Estimates, from a fitted model

Columns: ML-estimated static dielectric constant; ML-estimated Debye characteristic temperature [K]; ML-estimated formation enthalpy per atom [eV per atom]
Zr$_{2}$Yb$_{2}$O$_{7}$ = 28.8, 506, -3.76
N2H8BaC4O4 = 4.95, 308, -0.83
Ca$_{0.29}$Sr$_{0.71}$MnO$_{3}$ = 39.8, 549, -2.56
Rh$_{4}$AlLiO$_{8}$ = 10.8, 441, -1.52
NiTiMg$_{2}$O$_{5}$ = 12.9, 661, -2.75
Ga$_{6}$CeCaO$_{12}$ = 18.9, 500, -2.60
MgNaN = 11.4, 591, -0.54
Sr$_{2}$CaN$_{2}$O$_{8}$ = 9.4, 378, -1.93
TcAgS4 = 13.3, 225, -0.37
V$_{4}$Li$_{2}$SrO$_{12}$ = 9.1, 391, -2.56
V$_{1.94}$Cr$_{0.06}$O$_{5}$ = 17.9, 453, -2.30
Li$_{2}$SrN$_{2}$O$_{7}$ = 6.5, 369, -1.46
RbReSeO3 = 7.0, 168, -1.54
LuBr$_{3}$ = 6.7, 136, -2.12
ZnBa$_{3}$GeO$_{6}$ = 14.9, 320, -2.64
Mg5Nb6Sn3Sb4O32 = 24.9, 436, -2.46
CoRbP$_{2}$H$_{5}$O$_{9}$ = 5.6, 368, -1.80
NaK$_{3}$BH$_{7}$ = 6.7, 339, -0.34
EuAs2Hg2O8 = 10.9, 257, -1.69
YNbO3 = 15.2, 494, -3.31
KAsMo2O9 = 10.7, 317, -1.90
K$_{4}$TeSeO$_{4}$ = 7.7, 237, -1.62
VCsSe$_{3}$ (space group P$\bar{1}$, No. 2) = 10.5, 130, -0.98
CoMn$_{5}$Eu$_{2}$K$_{2}$O$_{14}$ = 17.7, 452, -2.27
ZnRb$_{2}$TeSe$_{3}$ = 9.4, 167, -0.89
Nb$_{2}$Ta$_{2}$Sr$_{5}$S$_{15}$ = 37.4, 269, -1.65
Li$_{0.1}$Ni$_{0.9}$O = 12.0, 601, -1.33
CaCo$_{0.92}$Fe$_{0.008}$Al$_{0.152}$Si$_{1.92}$O$_{6}$ (space group C2/c, No. 15) = 8.4, 609, -2.94
Cd$_{0.93}$Ga$_{0.07}$O = 17.5, 327, -1.38
PbTi$_{0.56}$Zr$_{0.44}$O$_{3}$ (space group P4mm, No. 99) = 320, 304, -2.60
ErMg$_{4}$B$_{3}$O$_{10}$ (space group Cm, No. 8) = 9.1, 624, -3.12
NbSr$_{5}$P$_{3}$O$_{15}$ = 10.0, 424, -3.17